| Compound | Symmetry | Case | Theory | Lattice thermal conductivity [W/(m K)] |
|---|---|---|---|---|
| Sc6BeSn2S14 | P3 | at 300 K | ML-DFT-r2SCAN | 1.85 |
| monoclinic SrPdCl6 | C2/c | T = 300 K | ML-r2SCAN+rVV10 | 0.77 |
| monoclinic Sr2Y2O5 | C2/m | T = 300 K | ML-DFT-r2SCAN | 6.5 |
| rhombohedral ordered SrTe0.25Se0.75 | R-3m | T = 300 K | ML-r2SCAN+rVV10 | 7.3 |
| orthorhombic K2NbZn2NiO7 | Pna2_1 | T = 300 K | ML-DFT-r2SCAN | 1.27 |
| orthorhombic Ba8Mg4Se9S3 | Pnma | T = 300 K | ML-r2SCAN+rVV10 | 1.25 |
| monoclinic Ac8Zr3MnFe4O24 | P2_1/c | T = 300 K | ML-r2SCAN+U | 2.46 |
| monoclinic NaAg3Ti2Se6 | Cm | T = 300 K | ML-DFT-r2SCAN | 0.57 |
| tetragonal Sr2MnO3F | P4/nmm | T = 300 K | ML-r2SCAN+U+rVV10 | 3.16 |
| orthorhombic ordered BaTe0.25Se0.75 | Cmmm | T = 300 K | ML-r2SCAN+rVV10 | 4.9 |
| monoclinic C48H26S2 | C2 | T = 300 K | ML-r2SCAN+rVV10 | 1.94 |
| BaTlH5 | Pbcm | at 300 K | ML-DFT-r2SCAN | 1.44 |
| tetragonal BaPt2V2O8 | I4_1/acd | T = 300 K | ML-r2SCAN+U | 2.45 |
| InGa8W2N13 | Cc | at 300 K | ML-DFT-r2SCAN | 49 |
| trigonal KAsPH | P3m1 | T = 300 K | ML-DFT-r2SCAN | 1.70 |
| trigonal SnPd2O6 | P-31m | T = 300 K | ML-r2SCAN+rVV10 | 43 |
| triclinic NbCr3Ag7F21 | P-1 | T = 300 K | ML-DFT-r2SCAN | 0.69 |
| monoclinic Fr6Mo6S2O25 | P2_1 | T = 300 K | ML-DFT-r2SCAN | 0.43 |
| orthorhombic Sc(TeS3)Cl | Pnna | T = 300 K | ML-DFT-r2SCAN | 1.62 |
| monoclinic Sr6AlGa2RhO12 | P2_1/c | T = 300 K | ML-DFT-r2SCAN | 2.50 |
| monoclinic CdAl2Te4 | Pc | T = 300 K | ML-r2SCAN+rVV10 | 3.10 |
| monoclinic Sr2FeF7 | P2_1/c | T = 300 K | ML-DFT-r2SCAN | 1.24 |
| K2CaTiO4 | Pmn21 | at 300 K | ML-r2SCAN+rVV10 | 2.29 |
| monoclinic SrTiV2O8 | C2/m | T = 300 K | ML-DFT-r2SCAN | 2.13 |
| ZnCdGe2P4 | P6522 | at 300 K | ML-DFT-r2SCAN | 11.1 |
| monoclinic Ba2MoO3F4 | Cc | T = 300 K | ML-DFT-r2SCAN | 1.23 |
| rhombohedral LiSbS2 | R-3 | T = 300 K | ML-DFT-r2SCAN | 1.13 |
| cubic Na8ZrAs4 | Fd-3m | T = 300 K | ML-DFT-r2SCAN | 1.26 |
| TiAg4GeF12 | P321 | at 300 K | ML-DFT-r2SCAN | 0.58 |
| orthorhombic copper(II) metaphosphate (CuP2O6) | Pmna | T = 300 K | ML-DFT-r2SCAN | 3.56 |
| orthorhombic ZnBaFe4O8 | Pnma | T = 300 K | ML-r2SCAN+U | 2.74 |
| orthorhombic KGe3As3 | Pnma | T = 300 K | ML-DFT-r2SCAN | 2.41 |